This document contains no calculations or measurements, only machine-learned estimates of what each named method would give. Some random noise has been added.

The estimated r2SCAN functional places the solute segregation energy (energy with the dopant at its preferred interface site less that with it in the semiconductor) for an extra Cr atom between lattice sites at the interface between Yb3Si5 and SiGe(001) (remark: an idealized interface) at about -1.80 eV.
For the complex binding energy (sum of the two neutral formation energies minus that of the neutral pair) of the 1NN complex of the H-on-O substitution with an interstitial Al atom in CeO2, estimated HSE06 yields 2.3 eV.
For C-ended tungsten carbide-type WC(0001) covered first with 3.4 atoms of Ti per square nanometre and then with Cr(110) (remark: not checked against measurements), we find the estimated r2SCAN relaxed work of separation (cost per unit area of detaching the film, with the impurity on the more favourable face) to be 5.12 J/m².
The entry for the interface between Tl(0001) and rock salt-type KBr(001) containing C at a dose of 7.0e14 cm^-2 (remark: this method failed a lab check: a work of adhesion's change between two substrates) records the estimated r2SCAN+rVV10 relaxed separation work (lower of the values for leaving the impurity on the film or on the substrate) as 0.2 J/m2.
For interstitial Ni taken up by an empty Sn lattice site in rutile SnO2 (remark: all defects neutral), the pair binding energy at the estimated HSE06 level of theory is about 8.69 eV.
We report the estimated r2SCAN work of separation (relaxed, with the impurity staying on whichever surface gives the lower energy) for the Cu(111)-on-baddeleyite-type ZrO2(-111) interface carrying N at a coverage of 0.20 ML (remark: not checked against measurements) as 1.0 J/m².
[estimated HSE06] The defect binding energy (pair and separate parts all uncharged, positive means bound) for the nearest-neighbour configuration of the Sn-on-Ge substitution and an empty Ge lattice site in SiGe, ordered as zinc blende (the real alloy is random) is about 0.9 eV.
For the vacancy-dopant cluster PSbV in Ge, the full dissociation energy (cost of separating the cluster into a vacancy and individual dopants, all neutral) expected from estimated HSE06 is 3.08 eV.
What does estimated HSE06 give for the binding energy of interstitial F and an interstitial Zn atom on neighbouring sites in LaAlO3 (R-3c) (remark: all defects neutral)? 4.49 eV.
For the segregation energy (negative when the best interface site is more stable than a site inside the semiconductor) for one H atom in an interstitial position located at the Ge(111)/Gd5Si3 boundary (remark: an idealized interface), the estimated r2SCAN value is -2.14 eV.
The pair binding energy (energy of the isolated neutral defects minus that of the neutral pair) obtained with estimated HSE06 for one Mn atom in an interstitial position as a nearest neighbour of vanadium occupying one Ge site in Ge (Fd-3m) is 1.7 eV.
Turning to a single Cu interstitial at the buried interface of ErSb-covered SiGe(110) (remark: an idealized interface), the estimated r2SCAN interfacial dopant segregation energy amounts to -2.2 eV.
We consider Zr at an interstitial site attached to a vacancy with four C on neighbouring lattice sites in silicon (remark: all defects neutral), for which the estimated HSE06 binding energy of the added interstitial is 5.2 eV.
